Neural-network predictions for real and hypothetical materials (not first-principles results)

1. (103) V2Ru surface (I4/mmm): ML-GGA-PBEsol work function φ 4.77 eV
2. (11-2) ordered Hf2.5Zr0.5N2 surface (C2/m): ML-r²SCAN work function φ 3.17 eV
3. (001) Y5AgIn4 surface (P4/mmm): ML-r²SCAN work function φ 3.75 eV
4. S phase (MgCuAl2), (170) surface: ML-r²SCAN work function φ 3.90 eV